Estimates from a network trained on simulations for possibly hypothetical materials (not calculations)

| compound | symmetry | case | theory | remark | result |
|---|---|---|---|---|---|
| zinc hexafluorotitanate | R-3 | (0001) surface, from the bulk band edges | ML-HSE | - | ionization energy 11.9 eV |
| Fm-3m LiF(100) on I-42d MgGeAs2(001) | - | - | ML-r2SCAN+rVV10 with HSE06 band edges | - | valence offset (film less substrate) -5.5 eV |
| C<sub>14</sub>H<sub>11</sub>ClN<sub>2</sub>O | P-1 | - | ML-r2SCAN+rVV10 | - | hole mass 8 m_e |
| Sr<sub>4</sub>Au<sub>3</sub>Al | Pmm2 | - | ML-r²SCAN | - | plasma frequency 3.4 eV |
| indium tantalate | P2/c | titanium-for-tantalum substitution (Ti<sub>Ta</sub>) | ML-r2SCAN with HSE06 band edges | further charges may be stable | transition level above valence band (0/-1) 1.2 eV |
| CoGa<sub>35</sub>N<sub>36</sub> | P3m1 | - | ML-r²SCAN | - | formation energy -0.6 eV per atom |
| glassy Ta<sub>0.58</sub>Ge<sub>0.29</sub>Y<sub>0.13</sub>O<sub>1.38</sub>N<sub>0.56</sub> | - | - | ML-HSE | a learned potential made the glass | predicted gap with tail states 3.5 eV |
| Na2NbSbO6 | R3 | - | ML-r²SCAN | - | formation energy -2.2 eV per atom |
| nickel | - | Ir at infinite dilution | ML-r²SCAN | - | heat of solution from its element 0.1 eV |
| Cu<sub>2</sub>MgSiSe<sub>4</sub> (110) (Pmn2<sub>1</sub>)/BeO (10-10) (P6<sub>3</sub>mc) | - | - | ML-r2SCAN+rVV10 with HSE06 band edges | - | valence offset (film less substrate) 3.6 eV |
| In<sub>0.125</sub>Al<sub>0.875</sub>Sb/Al<sub>0.75</sub>Ga<sub>0.25</sub>Sb heterostructure grown on GaSb(001) | - | - | ML-HSE06 with spin–orbit coupling | this method failed a lab check | electron barrier from the first layer into the second 0.0 eV |
| amorphous Al94Mg6 oxide | - | - | ML-r2SCAN+rVV10 | a learned potential made the glass | Young's modulus 159 GPa |
| Li (110) on a SiC (110) (zinc blende type) substrate | - | - | ML-r2SCAN+rVV10 | this method failed a lab check | work of separation 2.3 J/m² |
| NaBiO<sub>3</sub> (0001) (R-3) on top of Gd<sub>3</sub>BiO<sub>3</sub> (100) (C2/m) | - | - | ML-r2SCAN+rVV10 | this method failed a lab check | work of separation 2.7 J/m² |
| amorphous B41Pd37Si22 oxynitride with 50% N | - | - | ML-r²SCAN | a learned potential made the glass | static dielectric constant 10 |
| a-Ti<sub>0.7</sub>Hf<sub>0.3</sub>O<sub>1.71</sub>N<sub>0.19</sub> on Ge | - | - | ML-r2SCAN with hybrid band edges | a learned potential made the glass; this method failed a lab check | electron barrier 1.2 eV |
| P2O5 | Pmmn | neutral P vacancy, P-rich | ML-r2SCAN+rVV10 | - | formation energy 11.8 eV |
| SrLa2O4 | Fd-3m | - | ML-r²SCAN | - | electronic permittivity 3.7 |
| glassy Se<sub>86</sub>Sb<sub>14</sub> | - | - | ML-r2SCAN+D3 | a learned potential made the glass | predicted gap without tail states 1.2 eV |
| LaIr2Mn7 | I4/mmm | - | ML-r²SCAN | - | phonon-limited resistivity at 300 K 67 μΩ cm |
| glassy Hf<sub>0.41</sub>W<sub>0.26</sub>Ga<sub>0.17</sub>La<sub>0.16</sub>O<sub>1.82</sub>N<sub>0.18</sub> | - | - | ML-r2SCAN with HSE06's shift | a learned potential made the glass; this method failed a lab check | predicted Tauc gap 3.9 eV |
| Ta<sub>2</sub>Si<sub>2</sub>PdPt | I4mm | - | ML-r²SCAN | - | predicted band gap 0.0 eV |
| SrHfSi2O7 | P21 | - | ML-r²SCAN | - | mean lattice thermal conductivity with one isotope of each element at 300 K by the Boltzmann equation in r2SCAN 2.5 W/(m K) |
| glassy SiO<sub>2</sub>-TiO<sub>2</sub>-Sc<sub>2</sub>O<sub>3</sub> (molar ratio 40.5:40.5:19) | - | - | ML-r²SCAN | a learned potential made the glass | formation energy -3.2 eV/atom |